Estimated by a model fitted to DFT

Im-3m Nb(100) on Pm-3n V3Ge(100) was studied in surrogate r2SCAN+rVV10, where its interfacial work of separation equals 4.61 J/m2. Within surrogate r2SCAN+rVV10, orthorhombic Pd$_{7}$Se$_{4}$(100) deposited on ferroelectric orthorhombic ZrO$_{2}$(100) (remark: this method failed a lab check: work of separation) is found to have an interfacial work of separation of 1.1 J/m2. Within surrogate r2SCAN+rVV10, Fm-3m Pt(100) on F-43m GaAs(111)B (remark: this method failed a lab check: work of separation) is found to have an interfacial work of separation of 3.12 J/m2. Within surrogate r2SCAN+rVV10, tetragonal TaP(001) deposited on tetragonal Ta$_{4}$N$_{5}$(100) is found to have an interfacial work of separation of 3.6 J/m2.